Learned estimates of DFT results for real and hypothetical materials (not calculations):

BiAgTeO6 in P2/c | ML-hybrid DFT (HSE06) | clamped-ion dielectric permittivity ε(∞): 5.53
calcium metatantalate (CaTa2O6) in P42/mnm, (110) slab, from the bulk band edges | ML-r²SCAN+U | valence band maximum below the vacuum level: 7.47 eV
Th3MnSi5 in Imma | ML-DFT (r2SCAN) | shear modulus μ: 64 GPa
CsPuHCl6 in P1 | ML-hybrid DFT (HSE06) | predicted VBM–CBM gap: 2.68 eV
monolayer SnS2 on Re(0001) | ML-r²SCAN+rVV10 with HSE06 band edges (remark: this method failed a lab check) | n-SBH: 0.83 eV
LiAg3Se2 in P-3m1 | ML-hybrid DFT (HSE06) | predicted VBM–CBM gap: 0.70 eV
Cs2ZnTeS4 in Fddd | ML-r²SCAN+rVV10 | CBM effective mass: 1.37 m0
LiTl3Be2F8 in P-3m1 | ML-DFT (r2SCAN) | CBM effective mass: 0.68 m0
Si0.44Ba0.35Sr0.21O1.44 glass | ML-r²SCAN+rVV10 (remark: a learned potential made the glass) | Young's modulus: 54 GPa
CaTa2F12(10-11) surface in R-3 | ML-r²SCAN+rVV10 | γ_surf: 0.24 J/m²
CaMn(PO4)2 in C2/m | ML-hybrid DFT (HSE06) | predicted VBM–CBM gap: 3.17 eV
CoIn3Pt6 in P3m1 | ML-DFT (r2SCAN) | shear modulus μ: 50 GPa
amorphous As16Se84 | ML-r²SCAN+rVV10 (remark: a learned potential made the glass) | Young's modulus: 12.4 GPa
Sr4MgAl2Ir in P3121 | ML-DFT (r2SCAN) | shear modulus μ: 15.0 GPa
amorphous Y77Si23 oxide | ML-r²SCAN+rVV10 (remark: a learned potential made the glass) | energy of formation ΔEf: -3.67 eV atom⁻¹
Cs4NiF6 in R-3c | ML-DFT (r2SCAN) | static relative permittivity: 7.5